Estimates, from a fitted model

For each compound: ML-estimated maximum zone-centre phonon frequency [cm⁻¹]; ML-estimated heat of formation [eV/atom]; ML-estimated Debye temperature θ_D [kelvin]; ML-estimated Young's modulus [GPa]; ML-estimated volume per atom [Å^3]
Cl12Ta2Zn = 443 -1.46 149 17.9 27
LaAlH6 = 1664 -0.34 493 100 9.8
Cu0.1176Ag1.8424S = 312 -0.13 156 32.9 19.2
MnGe3 = 260 -0.05 367 139 16.0
Cs2As3 = 276 -0.52 135 19.4 39
YGa0.1Ge0.9 = 241 -0.95 334 124 23
Rb2TeO4 = 804 -1.64 224 37.8 19.5
Na3La3Pr2S6O27 = 1151 -2.59 408 90 12.9
Ni(KSe)2 = 288 -0.95 191 29.9 28
Cs2KAlF6 (Fm-3m, #225) = 562 -3.48 268 46.8 17.9
Tb2TiNiO6 = 711 -3.20 475 223 11.4
Ag3Rh4C3O9 = 1519 -0.84 245 55 12.5
Nd2ZnSnO6 = 662 -2.89 418 171 12.7
Hf0.9Eu0.1H2 = 1508 -0.53 320 105 9.4
Ba3O9V2Zn (P-3m1) = 849 -2.89 361 121 14.2
NaHf3H2N5 = 1800 -1.23 408 192 11.2